Output of a DFT surrogate for materials that may not exist.

GeTeS (Ima2, no. 46) | ML-GW (G0W0 from r2SCAN) | predicted minimum direct band gap with spin-orbit coupling: 1.92 eV
CeCdInTe$_{3}$ (Pnma, no. 62) | ML-r2SCAN+rVV10 | predicted minimum direct band gap with spin-orbit coupling: 0.75 eV
Li5RbCs5FrF12 (C2/m) | ML-r2SCAN+rVV10 | predicted minimum direct band gap with spin-orbit coupling: 6.59 eV
Cs5Se2I (I4/mcm) | ML-r2SCAN+rVV10 | predicted minimum direct band gap with spin-orbit coupling: 2.09 eV